Learned estimates of DFT results for materials that may not exist (not first-principles results):

[ML-r2SCAN shifted to the HSE06 gap+SOC] La3ThCs2O12 (space group R-3m, rhombohedral): refractive index at 589 nm (along c) = 1.86